compound & symmetry & case & theory & ionization energy [eV] \\
\hline
CuBaTe₂O₈ (111) surface & Cmmm & from the bulk band edges & ML-r2SCAN+U & 6.6 \\
PtSiSeS2 & C2/m & (100) surface, from the bulk band edges & ML-r2SCAN+rVV10 & 5.9 \\
ZrHf₇Se₁₄O₂ (131) surface & C2/m & from the bulk band edges & ML-DFT-HSE06 & 6.0 \\
zinc diphosphide (ZnP₂) & P4₃2₁2 & (001) facet, from the bulk band edges & ML-DFT-HSE06 & 5.4 \\
Nb₆CaK₂Cl₁₈ (101̄1) surface & R3̄ & from the bulk band edges & ML-DFT-HSE06 & 5.4 \\
InMg₂AgTe₄ (001) surface & I4̄2m & from the bulk band edges & ML-r2SCAN+rVV10 & 6.4 \\
ScIn3C3 & P63/mmc & (0001) surface, from the bulk band edges & ML-DFT-r2SCAN & 3.2 \\
Cd₂CaP₂ (101̄1) surface & P3̄m1 & from the bulk band edges & ML-DFT-HSE06 & 4.1 \\
Cu2GeTeS2 & Cc & (010) surface, from the bulk band edges & ML-DFT-HSE06 & 5.5 \\
diphosphorus trisulfide (P₂S₃) & C2/m & (201̄) facet, from the bulk band edges & ML-DFT-HSE06 & 5.8 \\
CuH₂ (100) surface & P2₁/c & from the bulk band edges & ML-DFT-HSE06 & 5.7 \\
ZrBa₄S₆ (112̄0) surface & R3̄c & from the bulk band edges & ML-DFT-HSE06 & 4.5 \\